{"compound": "FeSc2PaO8", "space_group": "Cmmm", "method": "ML-r²SCAN+U", "volume [Å³ per atom]": 12.1}
{"compound": "Cr₃InNi₁₀O₁₆", "space_group": "Immm, no. 71", "method": "ML-r²SCAN+U", "volume [Å³ per atom]": 9.72}